# A fitted model's guesses (not calculations)

Compound  Space group  Functional  Result
Zr6IrSb2  P-62m  ML-DFT-r2SCAN  imaginary dielectric function ε2 (interband only) at 1 eV 32.8
Na₂ReBr₆  R3̄  ML-r2SCAN+rVV10 shifted to the HSE06 gap  predicted offset of the absorption onset above the band gap 0.155 eV
Fm-3m LaTe(100) on Fm-3m CdF2(111)  -  ML-r2SCAN+rVV10  d_min (film–substrate) 2.28 angstrom
ordered IrSn₀.₇₅Si₀.₂₅  Pm  ML-DFT-r2SCAN  second-order elastic constant C12 149 GPa